| crystal | method | remark | result |
|---|---|---|---|
| amorphous As15Sb12Si7S59Se7 | ML-r²SCAN+D3 | a learned potential made the glass | predicted band gap Eg excluding band-tail states 2.01 eV |
| amorphous Al50Si50 oxynitride with 15% N | ML-DFT-r2SCAN | a learned potential made the glass | predicted band gap including tail states 3.74 eV |
| a-Si26Sb11As41S22 | ML-DFT-HSE06 | a learned potential made the glass | predicted band gap Eg excluding band-tail states 1.86 eV |
| a-As14Se56Te30 | ML-DFT-HSE06 | a learned potential made the glass | predicted band gap Eg excluding band-tail states 1.61 eV |